Surrogate-model predictions

La(001) deposited on LiCl(001) (rock salt structure) / ML-r2SCAN+rVV10 (remark: this method failed a lab check: a work of adhesion's change between two substrates) / ideal work of separation (W<sub>sep</sub>) 0.34 J/m^2
Sc<sub>2</sub>Se<sub>3</sub>(001) [Fddd]/Cu<sub>2</sub>GeSe<sub>3</sub>(010) [Cc] interface / ML-r2SCAN+rVV10 / separation work 1 J/m^2
MgPd(100) [Pm-3m]/MgF<sub>2</sub>(100) [P4<sub>2</sub>/mnm] interface / ML-r2SCAN+rVV10 (remark: this method failed a lab check: work of separation) / separation work 0.8 J/m^2
Cu3Au(111) on Sc-ended ScB2(11−21) (aluminium diboride structure) / ML-r2SCAN+rVV10 (remark: this method has passed no lab check, and failed one on pairs that react) / ideal work of separation (W<sub>sep</sub>) 2.44 J/m^2
FePt(001) [P4/mmm]/In<sub>4</sub>Te<sub>3</sub>(010) [Pnnm] interface / ML-r2SCAN+rVV10 (remark: this method failed a lab check: work of separation) / separation work 1.68 J/m^2
Pm-3m PrB6(111) on Pmmn Cu3Al(001) / ML-r2SCAN+rVV10 / separation work 2.03 J/m^2
LaNi<sub>2</sub>(100) [Fd-3m]/AlAs(110) [F-43m] interface / ML-r2SCAN+rVV10 (remark: this method failed a lab check: work of separation) / separation work 1.95 J/m^2
FeSe<sub>2</sub>(101) [Pnnm]/TaBO<sub>4</sub>(110) [I4<sub>1</sub>/amd] interface / ML-r2SCAN+rVV10 / separation work 0.29 J/m^2
HgCdTe<sub>2</sub>(100) [P-4m2] [zincblende (110)]/CaIr<sub>2</sub>P<sub>2</sub>(10-10) [P3<sub>2</sub>21] interface / ML-r2SCAN+rVV10 / separation work 1.02 J/m^2
Dy(10-10) [P6<sub>3</sub>/mmc]/Mn<sub>3</sub>Ga(001) [I4/mmm] interface / ML-r2SCAN+rVV10 / separation work 2.63 J/m^2
Ti<sub>2</sub>AlC(0001) [P6<sub>3</sub>/mmc]/Te<sub>2</sub>O<sub>5</sub>(001) [P2<sub>1</sub>] interface / ML-r2SCAN+rVV10 (remark: this method failed a lab check: work of separation) / separation work 4.07 J/m^2
Ca<sub>4</sub>Bi<sub>2</sub>O(001) [I4/mmm]/Li<sub>2</sub>PdO<sub>2</sub>(001) [Immm] interface / ML-r2SCAN+rVV10 / separation work 0.71 J/m^2
Mo<sub>3</sub>B<sub>2</sub>(100) [P4/mbm]/Ag<sub>3</sub>Sn(100) [Pmmn] interface / ML-r2SCAN+rVV10 / separation work 2.72 J/m^2
Bi(0001) deposited on In<sub>2</sub>O<sub>3</sub>(0001) (corundum structure) / ML-r2SCAN+rVV10 (remark: this method failed a lab check: a work of adhesion's change between two substrates) / ideal work of separation (W<sub>sep</sub>) 0.57 J/m^2
C(110) [Fd-3m]/CoSb<sub>3</sub>(110) [Im-3] interface / ML-r2SCAN+rVV10 / separation work 2.66 J/m^2
Zr<sub>5</sub>Te<sub>4</sub>(100) [I4/m]/Bi<sub>2</sub>O<sub>2</sub>Se(101) [I4/mmm] interface / ML-r2SCAN+rVV10 (remark: this method failed a lab check: work of separation) / separation work 0.38 J/m^2